Machine-learning estimates, not calculations

Compound  Case  Theory  Result
SiGe, ordered as zinc blende (the real alloy is random)  gold in place of one silicon atom paired with antimony in place of one silicon atom  estimated HSE06  neutral complex dissociation energy 1.02 eV
germanium  -2 state of the interstitial C atom  ML-estimated HSE06  hopping barrier for long-range diffusion 0.75 eV